Estimates, from a fitted model

# ML-estimated φ [electron volts]; ML-estimated Youngs modulus [GPa]; ML-estimated thermal conductivity λ [W/(m K)]; ML-estimated mean atomic volume [Å³]
CeS₆ (cerium sulfide): 4.71 31.2 1.5 24
IrSi₂ (iridium silicide): 4.93 131 44 15.0
PtB₆ (platinum boride): 5.36 324 34 8.2
monoclinic InAsSe₀.₆Te₀.₄ (P2₁/c, No. 14): 4.93 41.5 1.4 28
KFeAs (potassium iron arsenide): 2.15 52 5.0 23
magnesium hexaboride (MgB₆): 4.12 347 22 8.4
LiSbS: 4.49 41.2 3.0 23
Ti₀.₈₅Ta₀.₁₅C₀.₉₆ (titanium tantalum carbide): 4.17 480 35 10.6